Output of a DFT surrogate for materials that may not exist:

When Ca3TaSi2B3O14 in P321 is calculated with ML-DFT (r2SCAN), the bandgap calculated with spin–orbit coupling (SOC) is 4.9 eV.

We ran ML-r²SCAN+rVV10 on Ca2CdSb2 in P21/c and found that its average volume per atom is 30 Å3/atom.

We ran ML-r²SCAN+rVV10 on CrIr2O7 in Immm and found that its 66 component of the elastic stiffness tensor in Voigt notation is 77 GPa.

We ran ML-r²SCAN+rVV10 on PSe in C2/m and found that its Poisson's ratio (μ) is 0.26.

We ran ML-r²SCAN shifted to the HSE06 gap on PbAg2SiSe4 in I-42m and found that its theoretical maximum power conversion efficiency of a 0.5 μm thick solar cell from direct absorption is 18 %.

When Ra3Mn21NiRh2O45 in P-3 is calculated with ML-r²SCAN+U, the elastic modulus is 159 GPa.

When In3ScO6 in R-3 is calculated with ML-DFT (r2SCAN), the ZPE is 62 meV per atom.

When CaIrPt in P4/nmm is calculated with ML-r²SCAN+rVV10, the 11 component of the elastic stiffness tensor in Voigt notation is 256 GPa.

We ran ML-DFT (r2SCAN) on Y2TaZn3Hf4 in P-4m2 and found that its transverse sound velocity is 2.0 km s⁻¹.

When the OSi (001) surface in Pnma is calculated with ML-DFT (r2SCAN), the mean in-plane tensile surface stress is -0.1 N/m.

When SrTeOS2 in P4/nmm is calculated with ML-r²SCAN shifted to the HSE06 gap, the real part of the complex refractive index at 589 nm is 2.7.

When a film of orthorhombic Cu2SnTe3 (101) on SnSe (100) (Pnma) is calculated with ML-r²SCAN+rVV10 with HSE06 band edges (remark: this method failed a lab check), the Schottky barrier Φ_p is 0.4 eV.

We ran ML-DFT (r2SCAN) on ZrNbSe2 in P-6m2 and found that its magnetization M is 0.00 μB/atom.

When Ba3V2S8 in R-3m is calculated with ML-hybrid DFT (HSE06), the optical refractive index is 2.4.

When MnMg2Ag2Sn2 in R-3m is calculated with ML-DFT (r2SCAN), the ε″ (interband, 2 eV) is 26.

We ran ML-r²SCAN+rVV10 on the TaN (11-20) (P-62m)/trigonal CaZn2P2 (0001) interface and found that its shortest distance across the interface is 2.0 Å.

We ran ML-DFT (r2SCAN) on Mg12Sc6Sn41S9 in Pm-3n and found that its ε″ (interband, 1.5 eV) is 28.

When AlWN3 in Cmcm is calculated with ML-DFT (r2SCAN), the polaron binding energy for electrons is 71 meV.

When substitutional Al on the Zn site (Al(Zn)) in K2Zn4CuSnSe8 in Aea2 (in the growth that favours it most) is calculated with ML-r²SCAN with HSE06 band edges (remark: further charges may be stable), the defect formation energy at the valence band maximum (q = 0) is 0.8 eV.

When CoSc2BiO8 in Cmmm is calculated with ML-r²SCAN+U, the magnetization M is 0.00 μB/atom.

When SrPdPt in P-62m is calculated with ML-DFT (r2SCAN), the bandgap calculated with spin–orbit coupling (SOC) is 0.0 eV.

When Y2GeTe4 in C2/m is calculated with ML-vdW-DF-cx, the average volume per atom is 31 Å3/atom.

We ran ML-r²SCAN+rVV10 on SrZnGe2 in Cmcm and found that its average volume per atom is 22 Å3/atom.

We ran ML-r²SCAN and HSE06 on SrPdIrO6 in Pna21 and found that its largest thickness-shear coupling k² is 1 %.

We ran ML-DFT (r2SCAN) on Zr6MnS2 in P-62m and found that its transverse sound velocity is 3.0 km s⁻¹.

We ran ML-r²SCAN+rVV10 on Mn2OBr2 in R3m and found that its magnetization M is 0.00 μB/atom.

When Th(SeO4)(OH)2 in Pnma is calculated with ML-DFT (r2SCAN), the phonon cutoff frequency is 3768 cm⁻¹.

We ran ML-r²SCAN+rVV10 on a-Ca0.88Al0.12O1.06 (remark: a learned potential made the glass) and found that its average cation coordination number is 5.3.

When MgSb2O6 (magnesium antimonate) in C2/m is calculated with ML-DFT (r2SCAN), the predicted minimum vertical gap between the valence and conduction bands is 3.1 eV.

We ran ML-DFT (r2SCAN) on the ordered Sr1.2Ca0.8As2O7 (100) surface in P1 (from the bulk band edges) and found that its electron affinity (EA) is 3.0 eV.

When MgCuPF4 in P3m1 is calculated with ML-DFT (r2SCAN), the F_vib(1000 K) is -291 meV per atom.

When a-P0.72C0.1H0.18 (2.281 g/cm3) is calculated with ML-r²SCAN with HSE06's shift (remark: a learned potential made the glass; this method failed a lab check), the RI at 633 nm is 3.4.